# Estimates from a network trained on simulations for materials that may not exist (not simulated directly)

Crystal; Symmetry; System; Theory; Remark; Result
molybdenum(100)/ML hafnium disulfide contact; -; -; ML-r2SCAN+rVV10 with HSE06 band edges; this method failed a lab check; electron barrier 0.44 eV
CsGd3F10; P63mc; -; ML-r2SCAN; -; hole mass 24.8 m_e
magnesium tungstate (010) deposited on yttrium nitride (100); -; -; ML-r2SCAN+rVV10 with HSE06 band edges; -; valence offset (film less substrate) -3.58 eV
Al0.9375Ga0.0625P/GaAs on Al0.75Ga0.25As(110); -; -; ML-HSE06 + spin-orbit coupling; this method failed a lab check; hole barrier from the first layer into the second -0.89 eV
melt-quenched amorphous NiCuWTa (atomic ratio Ni:Cu:W:Ta = 64:14:13:9); -; -; ML-r2SCAN; a learned potential made the glass; density 12.03 g/cm³
melt-quenched amorphous S-As-Ga (28 at.% As and 15 at.% Ga, balance S); -; -; ML-r2SCAN+D3; a learned potential made the glass; formation energy -0.27 eV/atom
titanium nitride (001)/rock salt-structured lithium chloride (001); -; -; ML-r2SCAN+rVV10; this method failed a lab check; work of separation 0.32 J/m²
CaSc6F12; P2; -; ML-r2SCAN; -; mean electron effective mass 3.6 electron masses
junction between GaAsSb (Sb content 62.5%) and InAlAs (In content 31.25%), pseudomorphic on GaSb(001); -; -; ML-HSE06 + spin-orbit coupling; this method failed a lab check; hole barrier from the first layer into the second 0.62 eV
I41/a BaAu2O4(110) on P3221 SiO2(10-10), fit 2; -; -; ML-r2SCAN+rVV10 with HSE06 band edges; -; valence offset (film less substrate) 1.95 eV
AgCuS4; C2/m; -; ML-r2SCAN; -; shear modulus 22.7 GPa
Mg2CaAs4P8; P422; (310) slab, from the bulk band edges; ML-HSE06; -; ionization potential 5.63 eV